Properties predicted by machine learning for real and hypothetical materials:

- tetragonal Al2BeSiN4 in I-42m, No. 121: ML-r²SCAN me* 0.40 m_e
- monoclinic Sb2HfTe3 in P2_1/m, No. 11: ML-HSE predicted electronic band gap 0.00 eV
- CdAl4As4S in R3m: ML-HSE formation energy -0.68 eV per atom
- tungsten(110)–barium fluoride (111) interface: ML-r²SCAN+rVV10 with HSE06 band edges electron barrier height 2.89 eV
- trigonal Rh5Pt10Ga8In in P321, No. 150: ML-r²SCAN Drude plasma frequency 3.09 eV
- TiRhGa5 in P4/mmm: ML-r²SCAN K0 120 GPa
- cobalt(0001)–4H-type silicon carbide (10−10) interface: ML-r²SCAN+rVV10 with HSE06 band edges electron barrier height 1.64 eV
- tetragonal GaAsO4 (gallium(III) arsenate) in I-4, No. 82, O-site vacancy: ML-r²SCAN with HSE06 band edges (remark: further charges may be stable) (+1/0) charge transition level above the VBM 1.79 eV
- La0.5Bi0.5LuO3/Y0.5Bi0.5ScO3 on SrHf0.75Ti0.25O3(001): an ML model of a dielectric-dependent hybrid + spin-orbit coupling (remark: this method failed a lab check) Ev(La0.5Bi0.5LuO3) - Ev(Y0.5Bi0.5ScO3) 0.11 eV
- monoclinic AlAc3O6 in Pc, No. 7, Ac-site vacancy: ML-HSE (remark: further charges may be stable) (+1/0) charge transition level above the VBM 0.93 eV
- rhombohedral AgBa24Sb9O5 in R-3m, No. 166, (10-14) face: ML-r²SCAN+rVV10 surface energy γ 0.52 J m-2
- triclinic SrCoP2O8 in P-1, No. 2: ML-r²SCAN+U shear modulus 31.6 GPa
- amorphous Si83Cu12B5 oxide: ML-r²SCAN+rVV10 (remark: a learned potential made the glass) Young's modulus (Y) 62 GPa
- amorphous La76Al24 oxynitride with 16% N: ML-r²SCAN+rVV10 (remark: a learned potential made the glass) energy of formation -3.21 eV per atom
- monoclinic AuCuMn4Ti14 in C2/m, No. 12: ML-r²SCAN formation energy -0.08 eV per atom
- Cd3Bi2Si3O12 in Ia-3d, Cd and Bi on each other's sites, charge: 0: ML-r²SCAN ΔE for site exchange of a nearby atom pair 0.62 eV